{"compound": "BL CsGe2H3O3", "method": "ML-r2SCAN+rVV10", "remark": "this method failed a lab check", "separation work [J/m2]": 0.244}
{"compound": "bilayer PtSiTeO6", "method": "ML-r2SCAN+rVV10", "remark": "this method failed a lab check", "separation work [J/m2]": 0.480}